To the reader: each result here is what a machine-learned model estimates the named functional would give, not a calculation or measurement. Some random noise has been added.

For Sc at an interstitial site at the interface between NiSi2 and SiGe(110) (remark: an idealized interface), surrogate r2SCAN gives the interfacial segregation energy as about -2.55 eV.
For the interface between Pd(111) and Al-ended LiAlO2(101) (γ-LiAlO2 structure) containing O at 12.0 atoms per nm² (remark: not checked against measurements), the work of separation (relaxed, with the impurity staying on whichever surface gives the lower energy) expected from surrogate r2SCAN is 0.7 J/m².
We consider Si (Fd-3m) containing a single Li interstitial and an extra Sc atom between lattice sites as nearest neighbours, for which the surrogate HSE06 pair binding strength (energy by which the neutral pair lies below its separate neutral constituents) is 0.39 eV.
Based on surrogate HSE06, the binding energy (energy released when two neutral defects form a neutral pair) for the S interstitial as a nearest neighbour of the B-on-Si substitution in SiGe (F-43m) is estimated at about 0.98 eV.
With surrogate HSE06, the neutral-state binding energy for an interstitial H atom next to one Hf atom in an interstitial position in Si (Fd-3m) is 1.6 eV.
For a single Ta interstitial as a nearest neighbour of the Zn_i defect in silicon, the neutral-state binding energy at the surrogate HSE06 level of theory is 0.88 eV.
For the pair dissociation energy (energy needed to split the neutral pair into isolated neutral defects) for Cr at an interstitial site and an interstitial vanadium atom on neighbouring sites in zinc-blende AlAs, the surrogate HSE06 value is 2.13 eV.
In surrogate HSE06, the incremental binding energy (separate cluster and interstitial minus the combined complex, all neutral) associated with the defect in germanium made by adding interstitial Pd to a vacancy with two Si on neighbouring lattice sites is 3.75 eV.
Entry for one W atom adsorbed on the sheet adjacent to substitutional S on the Se site in monolayer WSe2 (remark: all defects neutral): surrogate HSE06 defect-pair binding energy = about 0.4 eV.
The value we adopt for the surrogate r2SCAN relaxed film-substrate work of separation of the Na(110)/B-ended rhombohedral MoB2-type MoB2(0001) interface after the addition of 9.9 atoms of B per square nanometre (remark: not checked against measurements) is about 1.4 J/m².
Entry for substitutional B on the Si site where ScSi meets Si(111) (remark: an idealized interface): surrogate r2SCAN interface segregation energy (referenced to the dopant inside the semiconductor, negative if the best interface site attracts it) = -0.63 eV.
Surrogate HSE06 puts the neutral binding energy (referenced to the two isolated neutral defects, positive if pairing is favoured) for the first-neighbour pair formed by the Ti interstitial and substitutional vanadium on the Ge site in Ge at 2.0 eV.
